Estimates, from a fitted model

# ML-estimated band gap [eV]; ML-estimated atomic volume [Å³]; ML-estimated highest phonon frequency [cm⁻¹]; ML-estimated Vickers hardness [HV]
HfSeO, 2.48 16.52 540 628
Ti4P2O11, 2.64 11.67 1100 778
Si0.96Pt0.04, 0.71 18.63 480 896
SnTe0.75Se0.25, 0.22 30.6 66 71
Lu2La2P6O15, 5.15 14.10 1100 643
Sr0.04Ba0.96Ga2SnSe6, 2.10 27.8 280 343
Pr0.85La0.15Ca3P3, 1.12 24.6 320 395
BaKCO3F, 6.29 16.95 1400 228
Li2BaSiSe4 (I-42m, #121), 3.23 24.8 470 247
Ga4Ag4Sn3S14, 2.34 23.1 390 302
InSb0.96Bi0.04, 0.17 34.3 180 253
Y2TeS2, 2.42 28.1 290 286
Li0.22Ag0.78InSe2, 1.40 26.3 310 157
Cs2ZrBr0.23Cl5.77, 4.55 31.5 330 91
HfSe3Ge, 1.12 24.4 260 185
Ga1.02In1.96P4Ge0.102Al0.918, 2.14 22.7 420 638
LuV2IO9, 2.70 13.93 980 481
Ga1.83Fe0.17O3, 3.88 10.58 770 1127
CuPrBaO3 (Pnma, #62), 2.79 17.60 620 530
Ag3Ta2Cs3Se8, 2.22 32.1 270 132
HoNaSe2, 3.11 25.3 190 174
IrSe3 (iridium triselenide), 0.64 19.65 260 490
Sb2Se0.51Te2.49, 0.31 31.1 160 66
Cs3AgP4Se8, 1.92 31.4 430 111